Surrogate-model predictions

surrogate r²SCAN+rVV10 run on I4/mmm barium peroxide (001) deposited on P4/nmm bismuth oxyfluoride (001) finished: ideal work of separation = 0.82 J m-2
surrogate r²SCAN+rVV10 run on gold(001) deposited on beryllium oxide (11−20) (remark: this method failed a lab check: a work of adhesion's change between two substrates) finished: ideal work of separation = 0.56 J m-2
surrogate r²SCAN+rVV10 run on I4/mmm Sr4As2O(001) deposited on Fddd indium oxyfluoride (011) finished: ideal work of separation = 1.6 J m-2
surrogate r²SCAN+rVV10 run on P6_322 nickel nitride (0001) deposited on Fm-3m hafnium dodecaboride (111) finished: ideal work of separation = 5.5 J m-2
surrogate r²SCAN+rVV10 run on I4/m Zr5Te4(100) deposited on R-3c lanthanum aluminate (10-14) (remark: this method failed a lab check: work of separation) finished: ideal work of separation = 0.74 J m-2
surrogate r²SCAN+rVV10 run on Pnma yttrium orthoaluminate (110) deposited on Pnma SrCaGe(100) finished: ideal work of separation = 1.54 J m-2
surrogate r²SCAN+rVV10 run on P-62m palladium silicide (10-10) deposited on Pnma nickel monosilicide (011) finished: ideal work of separation = 3.03 J m-2
surrogate r²SCAN+rVV10 run on I4/mmm titanium hydride (112) deposited on I4/mmm TiGa3(101) finished: ideal work of separation = 2.21 J m-2
surrogate r²SCAN+rVV10 run on zinc(0001) deposited on N-terminated ditantalum nitride (0001) (remark: this method has passed no lab check, and failed one on pairs that react) finished: ideal work of separation = 1.05 J m-2
surrogate r²SCAN+rVV10 run on P4/mmm MnIr(112) on Pm-3m YZn(100) finished: ideal work of separation = 3.82 J m-2
surrogate r²SCAN+rVV10 run on I-4 trinickel phosphide (100) deposited on Pm-3m ScRh3(100) finished: ideal work of separation = 3.93 J m-2
surrogate r²SCAN+rVV10 run on Cmcm VB(010) on Pm-3m BaNbO3(111) finished: ideal work of separation = 3.05 J m-2
surrogate r²SCAN+rVV10 run on P4_2/n Hf3Ge(100) deposited on P-43m copper tantalum sulfide (100) (remark: this method failed a lab check: work of separation) finished: ideal work of separation = 2.43 J m-2
surrogate r²SCAN+rVV10 run on Pm-3m LaPd3(100) on P21/c Ag2SiS3(001) (remark: this method failed a lab check: work of separation) finished: ideal work of separation = 1.52 J m-2
surrogate r²SCAN+rVV10 run on Pm-3m LaZn(111) deposited on Pa-3 palladium diantimonide (111) finished: ideal work of separation = 2.91 J m-2
surrogate r²SCAN+rVV10 run on P4/mmm FeNi(001) deposited on Pm-3m MgPd(110) finished: ideal work of separation = 2.82 J m-2
surrogate r²SCAN+rVV10 run on P-3m1 discandium carbide (10-10) deposited on P-4m2 AlInAs2(112) [zincblende (110)] (remark: this method failed a lab check: work of separation) finished: ideal work of separation = 2.19 J m-2
surrogate r²SCAN+rVV10 run on Fm-3m HgPo(100) on R-3m Bi2Te3(0001) (remark: this method failed a lab check: work of separation) finished: ideal work of separation = 0.33 J m-2
surrogate r²SCAN+rVV10 run on Cmcm Hf3AlN(010) on Cmce KO(110) (remark: this method failed a lab check: work of separation) finished: ideal work of separation = 1.94 J m-2
surrogate r²SCAN+rVV10 run on Pm-3m HfIr3(111) deposited on Pm-3m YbPd(111) finished: ideal work of separation = 3.22 J m-2
surrogate r²SCAN+rVV10 run on P6_3/mmc zirconium(10-11) deposited on I4/m Ti4O5(101) finished: ideal work of separation = 3.5 J m-2
surrogate r²SCAN+rVV10 run on Fm-3m ThSe(100) on F-43m GaSb(110) (remark: this method failed a lab check: work of separation) finished: ideal work of separation = 1.21 J m-2
surrogate r²SCAN+rVV10 run on Al3Sc(111) deposited on magnesium titanate (10−14) (remark: this method failed a lab check: a work of adhesion's change between two substrates) finished: ideal work of separation = 1.17 J m-2
surrogate r²SCAN+rVV10 run on P-6m2 molybdenum phosphide (10-10) deposited on P6_3/mmc samarium(0001) finished: ideal work of separation = 3.45 J m-2
surrogate r²SCAN+rVV10 run on nickel(001) deposited on Ti-terminated Ti2GaC(0001) (remark: this method has passed no lab check, and failed one on pairs that react) finished: ideal work of separation = 5.42 J m-2
surrogate r²SCAN+rVV10 run on P6_3/mmc rhenium(0001) deposited on P-42_1c tetrapalladium sulfide (110) finished: ideal work of separation = 4.56 J m-2
surrogate r²SCAN+rVV10 run on nickel(001) deposited on 4H-type silicon carbide (11−20) (remark: this method failed its lab check) finished: ideal work of separation = 3.84 J m-2
surrogate r²SCAN+rVV10 run on P6_3/mmc ruthenium(0001) deposited on P6_3/mmc molybdenum diselenide (0001) (remark: this method failed a lab check: work of separation) finished: ideal work of separation = 1.49 J m-2
surrogate r²SCAN+rVV10 run on P4/nmm NaMgAs(001) deposited on I4/mmm barium peroxide (001) finished: ideal work of separation = 0.45 J m-2
surrogate r²SCAN+rVV10 run on P6_422 tantalum disilicide (0001) deposited on Fm-3m sodium hydride (100) (remark: this method failed a lab check: work of separation) finished: ideal work of separation = 1.26 J m-2
surrogate r²SCAN+rVV10 run on I4/mcm Co2B(110) on C2/m TaSb2(001) finished: ideal work of separation = 4.15 J m-2
surrogate r²SCAN+rVV10 run on Pnma platinum silicide (011) deposited on Pm-3m potassium zinc fluoride (110) (remark: this method failed a lab check: work of separation) finished: ideal work of separation = 0.91 J m-2